# Output of a DFT surrogate (not simulated directly)

Q: What does ML-r²SCAN give for Sn3P4 (space group P-43m) (300 K)?
A: The heat capacity at constant volume (Cv) is 1.48 MJ/(m³ K).

Task: estimate the ML-r2SCAN+rVV10 result for Ba2RhPdBi4 (space group Amm2).
Answer: ħω_p,min 1.99 eV

Task: estimate the ML-r²SCAN result for Dy2RuCu2 (space group P4/mbm) (remark: 4f moments left out).
Answer: net magnetization 0.001 μB/atom

Q: What does ML-r2SCAN+rVV10 give for Sc2NBr3 (space group C2/m)?
A: The predicted lowest direct bandgap is 2.01 eV.

Task: estimate the ML-r²SCAN result for SrAu2Ga5 (space group Immm).
Answer: reflectance (λ = 633 nm) 68.6 %

Task: estimate the ML-r2SCAN+rVV10 result for SbOF (space group Pna21).
Answer: E(VB) − E(VB−1) 0.225 eV

Task: estimate the ML-r²SCAN result for CaLaZn10 (space group Pmmm).
Answer: imaginary part of the interband dielectric function at 1 eV 29.4

Q: What does ML-r²SCAN give for Sr2ZrSnIr2Pd2O16 (space group P-1)?
A: The average volume per atom is 13.4 Å^3/atom.

Q: What does ML-r2SCAN+U give for Er3Cr4Ni2O13 (space group P1)?
A: The stiffness coefficient c11 is 336 GPa.

Q: What does ML-r²SCAN give for LaInGe2 (space group Pnma)?
A: The reflectance (λ = 650 nm) is 57.2 %.

Task: estimate the ML-r2SCAN+rVV10 result for a-La2O3-HfO2 (molar ratio 62.6:37.4) (remark: a learned potential made the glass).
Answer: cation coordination number (mean) 6.47

Task: estimate the ML-r²SCAN result for Ag2TiWO6 (space group R3).
Answer: stiffness coefficient c11 208 GPa

Q: What does ML-r2SCAN+rVV10 and r2SCAN give for SrCaB4Se4S4 (space group P2_1)?
A: The largest shear piezoelectric strain coefficient is 11.8 pC/N.

Task: estimate the ML-r²SCAN result for LiMgP (space group P4/nmm) (300 K).
Answer: frequency ω at which the normalized cumulative κL reaches 50% 98 cm-1

Task: estimate the ML-r2SCAN+rVV10 shifted to the HSE06 gap result for RuO2(CO3) (space group Imm2).
Answer: α_dir(589 nm) 0.0 per μm

Q: What does ML-r2SCAN+U give for CaTiO(AlO4) (space group C2/c)?
A: The negative ratio of transverse to axial strain is 0.325.